Compound  Symmetry  Theory  Result
silicon triboride (010) on a tungsten disulfide (0001) substrate  -  ML-r2SCAN+rVV10 with HSE06 band edges  conduction offset (film less substrate) 0.03 eV
rhombohedral Sr5I2F8  R3m, #160  ML-r2SCAN shifted to the HSE06 gap with spin–orbit coupling  onset of direct absorption at 10 per μm 6.29 eV
monoclinic LaMg2NiAg  C2/m, #12  ML-r2SCAN  interband ε2 (1 eV) 35.8
film of barium hexafluorostannate (10-10) on copper(110), coincidence cell 4  -  ML-r2SCAN+rVV10  shortest distance across 2.09 Å
NpSe2I2  C2/m  ML-r2SCAN+rVV10 shifted to the HSE06 gap  birefringence at 589 nm 0.47
monoclinic ThMg35B72  Cm, #8  ML-r2SCAN  absorption of a small sphere in water (400 to 700 nm) 16.1 μm²/μm³
orthorhombic Ca2ScAlSe5  Cmc21, #36  ML-r2SCAN+rVV10 and r2SCAN  largest longitudinal g 72 mV m/N
monoclinic TlNiF5(100) surface  C2/c, #15  ML-r2SCAN+U  predicted gap at face 1.84 eV